These calculated values have been blurred a little, so none is exact

{"formula": "bixbyite In2O3", "case": "complex of Mo substituting for In and Zr substituting for In", "xc": "approximate HSE06", "charge-neutral pair binding energy [eV]": -0.27}
{"formula": "silicon", "case": "S_Si-O_i pair", "xc": "approximate HSE06", "charge-conserving binding energy for S_Si(+2) + O_i(0) → S_Si–O_i(+2) [eV]": 0.57}
{"formula": "4H-SiC", "case": "carbon vacancy beside phosphorus in place of one silicon atom", "xc": "approximate HSE06", "energy released by the reaction P_Si(+1) + v_C(+2) → P_Si–v_C(+3) [eV]": -0.94}
{"formula": "monoclinic HfO2", "sg": "P21/c", "case": "complex of substitutional Al on the Hf site and the H_i defect at nearest-neighbour separation", "xc": "approximate HSE06", "binding energy in the neutral charge state [eV]": 5.34}
{"formula": "Hf0.5Zr0.5O2 in hafnia's polar orthorhombic form, with Hf and Zr in alternate (001) planes", "case": "nearest-neighbour pair of Ta occupying one Hf site and the Al_Zr substitutional defect", "xc": "approximate HSE06", "binding energy (positive if they attract) (Al_Zr(-1) + Ta_Hf(-1) → Al_Zr–Ta_Hf(-2)) [eV]": -0.09}
{"formula": "wurtzite AlN", "case": "complex of a Hf_Al substitution and lithium at an aluminum site", "xc": "approximate HSE06", "binding energy (positive if they attract) (Hf_Al(+1) + Li_Al(-1) → Hf_Al–Li_Al(0)) [eV]": 0.48}
{"formula": "wurtzite GaN", "case": "N interstitial as a nearest neighbour of the Al-on-Ga substitution", "xc": "approximate HSE06", "binding energy of the complex formed via Al_Ga(0) + N_i(+3) → Al_Ga–N_i(+3) [eV]": 0.42}
{"formula": "monoclinic ZrO2", "case": "nearest-neighbor pair of Y replacing a Zr atom and Sr at a Zr site", "xc": "approximate HSE06", "binding energy for E_F pinned at the conduction band's bottom [eV]": -0.14}
{"formula": "α-Al2O3", "case": "complex of substitutional Cl on the O sublattice and Ga at an Al site", "xc": "approximate HSE06", "binding energy of the complex formed via Cl_O(+1) + Ga_Al(+1) → Cl_O–Ga_Al(+2) [eV]": 0.03}